hexagonal iron molybdenum sulfide FeMo7S16 in P-6m2, No. 187, (10-11) surface plane by ML-DFT-r2SCAN => surface energy 1.0 J/m^2
Y5MgIn6Pd5 in I4/mmm, (001) surface by ML-DFT (LDA) => surface energy 1.2 J/m^2
orthorhombic barium indium tungsten oxide Ba3In2WO9 in Immm, No. 71, (101) surface plane by ML-DFT-r2SCAN => surface energy 1.1 J/m^2
hexagonal La4BN3 in P63mc, No. 186, (10-10) surface plane by ML-DFT-r2SCAN => surface energy 0.7 J/m^2
rhombohedral niobium(II) oxide in R-3m, No. 166, (11-2) surface plane by ML-DFT-r2SCAN => surface energy 1.5 J/m^2
tetragonal Y3AlSi4N8 in I-42d, No. 122, (101) surface plane by ML-r2SCAN+rVV10 => surface energy 1.9 J/m^2
hexagonal cesium calcium nitride CsCaN in P63/mmc, No. 194, (0001) surface plane by ML-DFT-r2SCAN => surface energy 0.1 J/m^2
orthorhombic Ag2Bi4O6(CO3) in Fmm2, No. 42, (100) surface plane by ML-r2SCAN+rVV10 => surface energy 0.6 J/m^2
tetragonal Nb-Co compound NbCo in P4/mmm, No. 123, (100) surface plane by ML-r2SCAN+rVV10 => surface energy 2.9 J/m^2
W3Si in P42/n, (310) surface by ML-DFT-r2SCAN => surface energy 2.9 J/m^2
tetragonal Ta-Ni-Rh compound TaNiRh2 in P4/mmm, No. 123, (001) surface plane by ML-DFT-r2SCAN => surface energy 2.8 J/m^2
orthorhombic calcium magnesium silicide in Pnma, No. 62, (100) surface plane by ML-DFT-r2SCAN => surface energy 0.9 J/m^2
Cu5Te2F in P1, (010) surface by ML-r2SCAN+rVV10 => surface energy 0.4 J/m^2
tetragonal titanium vanadium nitride Ti4VN4 in I4/m, No. 87, (001) surface plane by ML-DFT-r2SCAN => surface energy 1.7 J/m^2
Zr3W3N in Fd-3m, (100) surface by ML-DFT-r2SCAN => surface energy 2.7 J/m^2
orthorhombic zinc gallium tantalum nitride Zn2GaTaN4 in Pbca, No. 61, (001) surface plane by ML-DFT-r2SCAN => surface energy 1.3 J/m^2